F6 Mn2 Sr3 (I4/mmm), at 300 K | ML-r²SCAN+U | CV/V: 2.3 MJ/(m³ K)
As4 Ca1 In2 Sr2 (C2/m), at 300 K | ML-r²SCAN+rVV10 | frequency at 50% cumulative lattice thermal conductivity: 38 cm^-1
In7 Sn4 Sr1 (P-1) | ML-r2SCAN meta-GGA | αs (opaque sample): 23 %
F3 In1 Mg1 (Pm-3m) | ML-r2SCAN meta-GGA | effective hole mass for density of states calculations: 7 m0